Machine-learning estimates, not calculations

* P42/n Zr3Ge(100) on P42/nmc Zn3P2(001): ML-r2SCAN+rVV10 (remark: this method failed a lab check: work of separation) work of separation per unit area 2.8 J m⁻²
* ScB2 (0001) (P6/mmm) deposited on PbS (111) (Fm-3m): ML-r2SCAN+rVV10 (remark: this method failed a lab check: work of separation) work of separation per unit area 2.7 J m⁻²
* NbIr (100) (P4/mmm) deposited on Zn (10-10) (P63/mmc): ML-r2SCAN+rVV10 work of separation per unit area 3.7 J m⁻²
* P63/mmc Ru(0001) on R32 Ni3Se2(01-12): ML-r2SCAN+rVV10 work of separation per unit area 2.7 J m⁻²
* PtIn2 (111) (Fm-3m) deposited on LaOF (101) (P4/nmm): ML-r2SCAN+rVV10 (remark: this method failed a lab check: work of separation) work of separation per unit area 0.7 J m⁻²
* AlB2 (0001) (P6/mmm) deposited on Cs (110) (Im-3m): ML-r2SCAN+rVV10 work of separation per unit area 1.2 J m⁻²
* I41/a SrZnF4(001) on Pm-3m KZnF3(100): ML-r2SCAN+rVV10 work of separation per unit area 0.7 J m⁻²
* R-3m PtCoO2(0001) on P-3m1 MgBr2(0001): ML-r2SCAN+rVV10 (remark: this method failed a lab check: work of separation) work of separation per unit area 0.9 J m⁻²
* Cu2CdSiTe4 (110) (I-42m) deposited on AlInAs2 (100) (P-4m2) [zincblende (110)]: ML-r2SCAN+rVV10 work of separation per unit area 0.8 J m⁻²
* TiSb2 (110) (I4/mcm) deposited on CoSi2 (111) (Fm-3m): ML-r2SCAN+rVV10 work of separation per unit area 2 J m⁻²
* Pd3Sn (100) (Pm-3m) deposited on ErMg (100) (Pm-3m): ML-r2SCAN+rVV10 work of separation per unit area 4.1 J m⁻²
* Ti (0001) (P63/mmc) deposited on Ca2V2O7 (001) (P-1): ML-r2SCAN+rVV10 (remark: this method failed a lab check: work of separation) work of separation per unit area 3.2 J m⁻²
* Pm-3m TbMg(110) on Pnma HfSi(001): ML-r2SCAN+rVV10 work of separation per unit area 2.1 J m⁻²
* C (111) (Fd-3m) deposited on Mg3Sb2 (10-11) (P-3m1): ML-r2SCAN+rVV10 work of separation per unit area 1.8 J m⁻²
* Pd7Se4 (010) (P21212) deposited on K (100) (Im-3m): ML-r2SCAN+rVV10 work of separation per unit area 1.4 J m⁻²
* Pm-3m BaMoO3(100) on Cmce Ga(111): ML-r2SCAN+rVV10 work of separation per unit area 1.5 J m⁻²
* Fm-3m Pd(111) on I4/mmm Mn2Au(110): ML-r2SCAN+rVV10 work of separation per unit area 3.9 J m⁻²
* Pt (111) on orthorhombic perovskite-type YAlO3 (100): ML-r2SCAN+rVV10 (remark: this method failed a lab check: a work of adhesion's change between two substrates) interface separation energy 1.4 J m⁻²
* CrO2 (100) (P42/mnm) deposited on Rh (110) (Fm-3m): ML-r2SCAN+rVV10 work of separation per unit area 2.2 J m⁻²
* PdCoO2 (0001) (R-3m) deposited on ThCl4 (100) (I41/amd): ML-r2SCAN+rVV10 (remark: this method failed a lab check: work of separation) work of separation per unit area 0.7 J m⁻²
* Fm-3m Al(100) on Pm-3m ScRh3(110): ML-r2SCAN+rVV10 work of separation per unit area 5.2 J m⁻²
* FeCo (110) (Pm-3m) deposited on SiO2 (01-11) (P3221): ML-r2SCAN+rVV10 (remark: this method failed a lab check: work of separation) work of separation per unit area 2 J m⁻²
* Ti2AlN (0001) (P63/mmc) deposited on NaTmS2 (10-14) (R-3m): ML-r2SCAN+rVV10 (remark: this method failed a lab check: work of separation) work of separation per unit area 2.1 J m⁻²
* I4/mcm Mo5Si3(110) on R-3m RbTmO2(10-14): ML-r2SCAN+rVV10 (remark: this method failed a lab check: work of separation) work of separation per unit area 1.5 J m⁻²
* Ni (111) (Fm-3m) deposited on CuGaS2 (110) (I-42d): ML-r2SCAN+rVV10 (remark: this method failed a lab check: work of separation) work of separation per unit area 1.9 J m⁻²
* P63mc Ru7B3(0001) on I4/mcm Cr5B3(112): ML-r2SCAN+rVV10 work of separation per unit area 5.8 J m⁻²
* Cmce CoGe2(110) on Cmcm BaPdS2(110): ML-r2SCAN+rVV10 (remark: this method failed a lab check: work of separation) work of separation per unit area 1.3 J m⁻²
* Mg (0001) (P63/mmc) deposited on Ti3AlN (111) (Pm-3m): ML-r2SCAN+rVV10 work of separation per unit area 2.1 J m⁻²
* I41/amd Mo2N(100) on P-3m1 Sc2C(0001): ML-r2SCAN+rVV10 work of separation per unit area 3.6 J m⁻²
* F-43m InP(110) on R-3m BaSiF6(11-20): ML-r2SCAN+rVV10 work of separation per unit area 0.2 J m⁻²
* In (101) on O-terminated delafossite-type PtCoO2 (0001): ML-r2SCAN+rVV10 (remark: this method has passed no lab check, and failed one on pairs that react) interface separation energy 2.8 J m⁻²
* MgO (100) (Fm-3m) deposited on Ba2CaWO6 (110) (I4/m): ML-r2SCAN+rVV10 work of separation per unit area 1.7 J m⁻²